Machine-learning estimates, not calculations

## 4H-carborundum, Pd_C-Ga_Si pair
ML-estimated HSE06 results
remark: shallow levels aren't counted
charge-state transition level (+/0) referenced to the VBM: 1.07 eV

## hafnium(IV) oxide (space group Pca2_1, No. 29), Te_O-Sn_Hf pair
estimated HSE06 results
remark: shallow levels aren't counted
charge-state transition level (6+/4+) referenced to the VBM: 0.74 eV

## α-Al2O3 (space group R-3c), Sn on Al's site next to W on Al's site
ML-predicted HSE06 results
complex binding energy (neutral pair from neutral constituents, > 0 is attractive): 0.86 eV

## wurtzite aluminium nitride, Lu_Al-Be_Al pair
estimated HSE06 results
remark: shallow levels aren't counted
charge-state transition level (0/-) referenced to the VBM: 1.11 eV